According to ML-r2SCAN+rVV10, orthorhombic CaCl2(100)/hexagonal BN(0001) (remark: this method failed a lab check) has a work of separation of 0.13 J/m².
At the ML-r2SCAN+rVV10 level, Pm-3m LaMg(100) on C2221 BaNb2O6(021) (remark: this method failed a lab check) shows a work of separation of 2.00 J/m².